Properties predicted by machine learning for materials that may not exist (not calculations):

Sr5In3Zr12 (space group P-62m, no. 189) by ML-r2SCAN → zero-point energy 22.0 meV atom⁻¹